Estimates for ideal, clean interfaces

{"compound": "spinel Mg2GeO4(111) with a foordite SnNb2O6(100) overlayer", "method": "surrogate r2SCAN+rVV10", "interfacial work of separation [J/m²]": 1.65}
{"compound": "ScB2(10−11) (aluminium diboride structure) covered by Sr(001)", "method": "surrogate r2SCAN+rVV10", "remark": "this method has passed no lab check, and failed one on pairs that react", "interfacial work of separation [J/m²]": 1.62}
{"compound": "AlB2-type ThNi2(10-10) with a hexagonal Be(10-10) overlayer", "method": "surrogate r2SCAN+rVV10", "interfacial work of separation [J/m²]": 4.44}
{"compound": "cubic ScPdSb(110) with a monoclinic Pt5Se4(001) overlayer", "method": "surrogate r2SCAN+rVV10", "remark": "this method failed a lab check: work of separation", "interfacial work of separation [J/m²]": 1.8}
{"compound": "cubic ZnS(100) with a tetragonal Si3Ge(112) [diamond structure (110)] overlayer", "method": "surrogate r2SCAN+rVV10", "interfacial work of separation [J/m²]": 1.65}
{"compound": "hexagonal BaAgP(0001) with a face-centered cubic Ag(111) overlayer", "method": "surrogate r2SCAN+rVV10", "remark": "this method failed a lab check: work of separation", "interfacial work of separation [J/m²]": 0.72}
{"compound": "cubic TiNiSn(110) with a rhombohedral PdCoO2(01-12) overlayer", "method": "surrogate r2SCAN+rVV10", "remark": "this method failed a lab check: work of separation", "interfacial work of separation [J/m²]": 3.37}
{"compound": "α-BaCu2S2(001) with a hexagonal NbAu2(10-10) overlayer", "method": "surrogate r2SCAN+rVV10", "remark": "this method failed a lab check: work of separation", "interfacial work of separation [J/m²]": 3.53}
{"compound": "tetragonal BiOBr(001) with a NaCl-type HoS(100) overlayer", "method": "surrogate r2SCAN+rVV10", "remark": "this method failed a lab check: work of separation", "interfacial work of separation [J/m²]": 0.94}
{"compound": "trigonal Ti2O(01-11) with a hexagonal Mo2GaC(10-12) overlayer", "method": "surrogate r2SCAN+rVV10", "interfacial work of separation [J/m²]": 3.4}
{"compound": "tetragonal Zr3Si(110) with an orthorhombic HfSi(110) overlayer", "method": "surrogate r2SCAN+rVV10", "interfacial work of separation [J/m²]": 3.56}
{"compound": "tetragonal LaOF(100) with an orthorhombic BiTi8O7(010) overlayer", "method": "surrogate r2SCAN+rVV10", "remark": "this method failed a lab check: work of separation", "interfacial work of separation [J/m²]": 1.07}
{"compound": "cubic RhSi(111) with a tetragonal Nb4O5(201) overlayer", "method": "surrogate r2SCAN+rVV10", "interfacial work of separation [J/m²]": 2.47}
{"compound": "orthorhombic Si2CN4(100) with a cubic NbO(110) overlayer", "method": "surrogate r2SCAN+rVV10", "remark": "this method failed a lab check: work of separation", "interfacial work of separation [J/m²]": 1.75}
{"compound": "orthorhombic MgSiN2(100) with a rock-salt KF(100) overlayer", "method": "surrogate r2SCAN+rVV10", "interfacial work of separation [J/m²]": 0.88}
{"compound": "NiAl(110) on Mo2N(101) (anti-anatase structure)", "method": "surrogate r2SCAN+rVV10", "remark": "this method has passed no lab check, and failed one on pairs that react", "interfacial work of separation [J/m²]": 2.99}